Calculated results with some random noise added

Q: What does approximate HSE06 give for the nearest-neighbour configuration of the Si_Hf substitutional defect and C substituting for O in HfO2 [Pca21] (remark: the host may rearrange around C_O–Si_Hf(+6); C_O–Si_Hf(+6) may not be converged; the host may rearrange around C_O(+6); C_O(+6) may not be converged)?
A: The binding energy (attraction positive) for C_O(+6) + Si_Hf(0) → C_O–Si_Hf(+6) is 2.25 eV.

Task: estimate the approximate HSE06 result for Ti on Al's site next to Zn on Al's site in wurtzite AlN.
Answer: location of ε(+1/0) above the valence band edge -0.08 eV